Answer: the room-temperature ML-estimated volume per atom of H3AuC3I2Cl2 is 19.67 Å³.
Specification: ML-estimated volume per atom V₀ of AgRhS4O14 (space group P21/c), 13.5 Å³
The ML-estimated volume per atom of Ni0.5Cu0.5O (Fm-3m) is 9.60 Å^3.
CaHo2CdO5 / ML-estimated average atomic volume / 13.59 Å³
The ML-estimated average volume per atom of Ba4Ti3RhO12 at room temperature is 14.1 Å³/atom.
Panel (b): LaSb7Se12S2, room-temperature ML-estimated mean atomic volume 26.8 Å³/atom.
A: Na2PO8N3 has an ML-estimated average volume per atom of 12.67 Å³.
Short answer: ML-estimated mean atomic volume of KBr2I is 38.4 Å³.